Estimated by a model fitted to DFT

Ir (111)/ReB<sub>2</sub> (11−20) by estimated r2SCAN+rVV10 (remark: this method has passed no lab check, and failed one on pairs that react) → work of separation (WoS) 5.28 J m-2
R-3m SrNiF6(11-20) on R-3c GaF3(0001) by estimated r2SCAN+rVV10 → work of interfacial separation 0.36 J m-2
ZrTe (10-11) [P-6m2] on top of BaAgSb (10-10) [P6<sub>3</sub>/mmc] by estimated r2SCAN+rVV10 (remark: this method failed a lab check: work of separation) → work of interfacial separation 1.04 J m-2
tetragonal dihafnium silicide (101)/tetragonal potassium tetrachloroplatinate (111) by estimated r2SCAN+rVV10 (remark: this method failed a lab check: work of separation) → work of interfacial separation 2.11 J m-2
P213 ZrOS(100) on Pm-3m RbAu(100) by estimated r2SCAN+rVV10 → work of interfacial separation 1.44 J m-2
TiGe<sub>2</sub> (111) [Fddd] on top of ZrTe<sub>5</sub> (010) [Cmcm] by estimated r2SCAN+rVV10 → work of interfacial separation 0.39 J m-2
Sc<sub>5</sub>Ge<sub>3</sub> (10-10) [P6<sub>3</sub>/mcm] on top of RbLuSe<sub>2</sub> (10-14) [R-3m] by estimated r2SCAN+rVV10 (remark: this method failed a lab check: work of separation) → work of interfacial separation 1.03 J m-2
SrS (100) [Fm-3m] on top of BaMgF<sub>4</sub> (010) [Cmc2<sub>1</sub>] by estimated r2SCAN+rVV10 → work of interfacial separation 0.73 J m-2